crystal, space group, system, theory, remark, transition level ε(+1/0) measured from the VBM [eV]
MgSn2O5, Cmcm, Fe-on-Sn substitution, ML-r2SCAN with HSE06 band edges, further charges may be stable, 1.23
CsAlTiO4, Pna21, interstitial H, ML-HSE06 hybrid DFT, further charges may be stable, 4.17
CsRaAs, F-43m, As-site vacancy, ML-DD-RSH-CAM, further charges may be stable, 1.49
LiCsTe, Pnma, interstitial Li, ML-r2SCAN+rVV10 with HSE06 band edges, further charges may be stable, 2.90
MgBe2Se3, Cmc21, Se-on-Be antisite defect, ML-r2SCAN with HSE06 band edges, further charges may be stable, 0.95
Co4Bi6O15, R3, Bi-on-Co antisite defect, ML-r2SCAN with HSE06 band edges, further charges may be stable, 1.48
Ruddlesden-Popper Ca3Ti2O7, -, Cl-on-O substitution, ML-r2SCAN with HSE06 band edges, further charges may be stable, 4.07
Sr3(PO4)2, R-3m, interstitial Nd, ML-HSE06 hybrid DFT, further charges may be stable; 4f levels left out, 6.00
BaO, Fm-3m, interstitial Li, ML-HSE06 hybrid DFT, further charges may be stable, 3.35
MgHgSe2, P-4m2, Er on Hg's site, ML-DD-RSH-CAM, further charges may be stable; 4f levels left out, 1.97
Rb4LiSc2CuP4, P-42m, Ba-on-Rb substitution, ML-r2SCAN+rVV10 with HSE06 band edges, further charges may be stable, 1.79
MnZrO4, I41md, interstitial Mn, ML-HSE06 hybrid DFT, further charges may be stable, 2.38
Na2TaAsO6, R3, O-site vacancy, ML-HSE06 hybrid DFT, further charges may be stable, 3.00
SrCdPF, P-1, F vacancy, ML-DD-RSH-CAM, further charges may be stable, 1.94
MgGa2SnAs4, I-42m, interstitial H, ML-HSE06 hybrid DFT, further charges may be stable, 1.09
AgZn2InSe4, I-42m, F-on-Se substitution, ML-r2SCAN+rVV10 with HSE06 band edges, further charges may be stable, 1.36